# A fitted model's guesses for known or invented materials (not calculations)

| formula | space group | case | theory | ionization potential (IP) [eV] |
|---|---|---|---|---|
| BaTaO2(PO4) | P21/c | (10-2) surface, from the bulk band edges | ML-r²SCAN | 7.25 |
| TiZn$_3$Cu$_2$TeO$_{11}$ | No. 163 | (11$\bar{2}$4) face, from the bulk band edges | ML-HSE06 | 7.70 |
| Mn$_2$GeO$_6$ | No. 162 | (11$\bar{2}$0) face, from the bulk band edges | ML-HSE06 | 8.90 |
| BiCdVO$_5$ | No. 14 | (10$\bar{2}$) face, from the bulk band edges | ML-HSE06 | 7.58 |